Estimates for ideal, clean interfaces

{"compound": "NaCl-type indium monotelluride (111)/trigonal palladium thiophosphate (0001) interface", "method": "ML-predicted r2SCAN+rVV10", "remark": "this method failed a lab check: work of separation", "work of separation [J/m²]": 0.29}
{"compound": "film of titanium aluminide (101) on rhenium diboride (10−10) (rhenium diboride structure)", "method": "ML-predicted r2SCAN+rVV10", "remark": "this method has passed no lab check, and failed one on pairs that react", "work of separation [J/m²]": 5.27}
{"compound": "fcc copper(110)/rhombohedral antimony(01-15) interface", "method": "ML-predicted r2SCAN+rVV10", "work of separation [J/m²]": 1.71}
{"compound": "cubic zinc sulfide (110)/γ-Sr2GeSe4(100) interface", "method": "ML-predicted r2SCAN+rVV10", "work of separation [J/m²]": 0.49}
{"compound": "P6/mmm SrPd5(10-10) on Fm-3m TiC(100)", "method": "ML-predicted r2SCAN+rVV10", "work of separation [J/m²]": 2.46}
{"compound": "P6/mmm BaAg5(10-10) on P42/mnm MgF2(100)", "method": "ML-predicted r2SCAN+rVV10", "remark": "this method failed a lab check: work of separation", "work of separation [J/m²]": 0.61}
{"compound": "film of scandium(0001) on Sn-terminated strontium stannate (010) (orthorhombic perovskite structure)", "method": "ML-predicted r2SCAN+rVV10", "remark": "this method failed a lab check: a work of adhesion's change between two substrates", "work of separation [J/m²]": 5.75}
{"compound": "ζ-Fe2N-type ditungsten carbide (010)/rhombohedral strontium cyanamide (11-20) interface", "method": "ML-predicted r2SCAN+rVV10", "remark": "this method failed a lab check: work of separation", "work of separation [J/m²]": 1.6}
{"compound": "Ibam V6Si5(110) on Pnma Pd3B(001)", "method": "ML-predicted r2SCAN+rVV10", "work of separation [J/m²]": 3.58}
{"compound": "Fm-3m Ca(100) on Pnma PdSi(101)", "method": "ML-predicted r2SCAN+rVV10", "work of separation [J/m²]": 2.11}
{"compound": "fcc copper(110)/titanium disilicide (010) [Cmcm] interface", "method": "ML-predicted r2SCAN+rVV10", "work of separation [J/m²]": 3.67}
{"compound": "spinel zinc rhodium oxide (111)/orthorhombic calcium sulfate (100) interface", "method": "ML-predicted r2SCAN+rVV10", "work of separation [J/m²]": 0.78}
{"compound": "cubic Laves phase YRh2(110)/monoclinic strontium pyroborate (001) interface", "method": "ML-predicted r2SCAN+rVV10", "remark": "this method failed a lab check: work of separation", "work of separation [J/m²]": 1.51}
{"compound": "cubic yttrium dodecaboride (111)/trigonal zirconium ditelluride (0001) interface", "method": "ML-predicted r2SCAN+rVV10", "work of separation [J/m²]": 0.45}
{"compound": "cubic SrMg(110)/orthorhombic diniobium carbide (100) interface", "method": "ML-predicted r2SCAN+rVV10", "work of separation [J/m²]": 2.2}
{"compound": "cubic Mo3Ga(110)/rhombohedral aluminum fluoride (01-12) interface", "method": "ML-predicted r2SCAN+rVV10", "remark": "this method failed a lab check: work of separation", "work of separation [J/m²]": 0.77}